Estimates for ideal, clean interfaces

Formula; Theory; Remark; Work of separation [J/m²]
I4/m Nb5Te4(110) on P-3m1 Li2CeP2(0001); ML-r2SCAN+rVV10; this method failed a lab check: work of separation; 0.36
cubic ZnS(100)/tetragonal BaWO₄(112) stack; ML-r2SCAN+rVV10; -; 0.69
hexagonal NbN(101̄1)/C54 RuAl₂(111) stack; ML-r2SCAN+rVV10; this method failed a lab check: work of separation; 3.4
hexagonal YGa₂(0001)/face-centered cubic Pt(111) stack; ML-r2SCAN+rVV10; -; 4.52
cubic ThO₂(110)/orthorhombic La₂TiO₅(100) stack; ML-r2SCAN+rVV10; -; 1.65
rhombohedral B(112̄0)/ferroelectric orthorhombic HfO₂(110) stack; ML-r2SCAN+rVV10; -; 2.47
cubic PbS(100)/cubic CdTe(100) stack; ML-r2SCAN+rVV10; -; 0.4
tetragonal BaO₂(001)/tetragonal CuInS₂(110) stack; ML-r2SCAN+rVV10; -; 0.57
interface between Rh(111) and ZrC(110) (rock salt type); ML-r2SCAN+rVV10; this method has passed no lab check, and failed one on pairs that react; 4.96
MgCu2-type HfMo₂(110)/chalcopyrite AgAlTe₂(110) stack; ML-r2SCAN+rVV10; this method failed a lab check: work of separation; 2.49
interface between RuAl(110) and Ti₂N(110) (anti-rutile type); ML-r2SCAN+rVV10; this method has passed no lab check, and failed one on pairs that react; 3.63
cubic KBr(110)/monoclinic Cu₂SnS₃(010) stack; ML-r2SCAN+rVV10; -; 0.37
hexagonal NbAu₂(101̄1)/cubic ScAuSn(110) stack; ML-r2SCAN+rVV10; this method failed a lab check: work of separation; 2.88
hexagonal Mg(101̄0)/orthorhombic Zr₂Se(010) stack; ML-r2SCAN+rVV10; -; 1.69
pyrochlore Bi₂Ru₂O₇(111)/rhombohedral BiI₃(0001) stack; ML-r2SCAN+rVV10; this method failed a lab check: work of separation; 0.57
R-3m Sr2NBr(10-11) on Fm-3m NaCl(100); ML-r2SCAN+rVV10; -; 0.36